Surrogate-model predictions

1. ZnAl2Se4 (100)/ThOS (001) interface: ML-estimated r²SCAN+rVV10 work of separation 0.34 J/m²
2. Pmmn TaNi3(100) on P6/mmm La10Si8O3(10-10): ML-estimated r²SCAN+rVV10 work of separation 2.95 J/m²
3. PtSn (10-11)/PtS (100) interface: ML-estimated r²SCAN+rVV10 (remark: this method failed a lab check: work of separation) work of separation 2.23 J/m²
4. HfSi (210)/Gd3NbO7 (010) interface: ML-estimated r²SCAN+rVV10 (remark: this method failed a lab check: work of separation) work of separation 1.06 J/m²